Estimates, from a fitted model

entry: CdCuBiSe | ML-estimated Debye temperature | 140 kelvin
Pr0.245Ce0.735Sb0.81Te1.21 shows an ML-estimated Debye characteristic temperature of around 235 K.
Tl2Ge3Se6    ML-estimated Debye characteristic temperature    184 K
Working with HfPt0.8Al1.2? Remember its ML-estimated Debye temperature is 284 K.